Machine-learning estimates, not calculations

We ran ML-estimated r2SCAN meta-GGA on Zr_i migration in bixbyite indium sesquioxide (q = +2) and found that its migration barrier is 1.92 eV.
We ran ML-estimated r2SCAN meta-GGA on diffusion of nickel-site hydrogen via nickel vacancies in fcc nickel and found that its migration barrier is 0.82 eV.
When S_i migration in wurtzite beryllia (q = 0) is calculated with ML-estimated r2SCAN meta-GGA, the migration barrier is 1.48 eV.
We ran ML-estimated r2SCAN meta-GGA on Cr migration by the interstitial mechanism in ZrO2 [P42/nmc] (tetragonal, charge +3) and found that its migration barrier is 2.4 eV.
We ran estimated r2SCAN meta-GGA on Bi_i migration in β-trisilicon tetranitride (q = +1) and found that its migration barrier is 0.12 eV.
When diffusion of lanthanum-site nickel via lanthanum vacancies in hexagonal lanthanum(III) oxide (q = +4) is calculated with estimated r2SCAN meta-GGA, the migration barrier is 2.33 eV.
We ran ML-estimated r2SCAN meta-GGA on Ta migration by the interstitial mechanism in SiC [P63mc] (4H, charge +4) and found that its migration barrier is 2.06 eV.
When Co migration by the interstitial mechanism in LaAlO3 [R-3c] (rhombohedral, charge 0) is calculated with ML-estimated r2SCAN meta-GGA, the migration barrier is 1.33 eV.
When S_i migration in rutile germanium oxide (q = 0) is calculated with ML-estimated r2SCAN meta-GGA, the migration barrier is 0.83 eV.
When W_i migration in θ-aluminium oxide (q = +1) is calculated with ML-predicted HSE06 hybrid DFT, the migration barrier is 0.92 eV.
We ran estimated r2SCAN meta-GGA on Re_i migration in cuprite dicopper oxide (q = +2) and found that its migration barrier is 0.91 eV.
We ran ML-predicted r2SCAN meta-GGA on diffusion of magnesium-site phosphorus via magnesium vacancies in rock-salt magnesia (q = +1) and found that its migration barrier is 3.26 eV.
We ran surrogate r2SCAN meta-GGA on diffusion of gold-site palladium via gold vacancies in fcc gold and found that its migration barrier is 0.95 eV.
When diffusion of nitrogen-site zinc via nitrogen vacancies in WC-type tantalum mononitride is calculated with ML-predicted r2SCAN meta-GGA, the migration barrier is 4.55 eV.
When vanadium migration by the interstitial mechanism in ZnTe [F-43m] (zinc-blende, charge +1) is calculated with estimated r2SCAN meta-GGA, the migration barrier is 0.89 eV.
When S migration by the interstitial mechanism in ZrSiO4 [I41/amd] (zircon-type, charge -2) is calculated with ML-HSE06 hybrid DFT, the migration barrier is 0.36 eV.